Estimates from a network trained on simulations for possibly hypothetical materials

tetragonal SrLu2S4 (No. 122) by ML-r2SCAN+rVV10 -> electron effective mass m* 0.8 mₑ
triclinic Ca5O2(PO4)2 (No. 2) by ML-r²SCAN -> electron effective mass m* 0.6 mₑ
trigonal YCrMoO6 (No. 163) by ML-r2SCAN+U -> electron effective mass m* 2.3 mₑ
tetragonal Li2Al3AsS4 (No. 119) by ML-r2SCAN+rVV10 -> electron effective mass m* 0.4 mₑ
cubic C18H13ClN2O (No. 205) by ML-r2SCAN+rVV10 -> electron effective mass m* 8 mₑ
triclinic Ge9H21C24Se2O4 (No. 2) by ML-r2SCAN+rVV10 -> electron effective mass m* 2.3 mₑ
C5H2Br2S3 (P21/c) by ML-r2SCAN+rVV10 -> electron effective mass m* 3 mₑ
tetragonal BaMn2SbP (No. 107) by ML-r²SCAN -> electron effective mass m* 0.6 mₑ
hexagonal Na3Ta3O6(BO3)2 (No. 189) by ML-r²SCAN -> electron effective mass m* 0.6 mₑ
triclinic C15H14F3N3S3 (No. 2) by ML-r2SCAN+rVV10 -> electron effective mass m* 6 mₑ
C3H5AgOSn2 (P21/c) by ML-r2SCAN+rVV10 -> electron effective mass m* 0.7 mₑ
monoclinic H13C9N11O7 (No. 6) by ML-r2SCAN+rVV10 -> electron effective mass m* 8 mₑ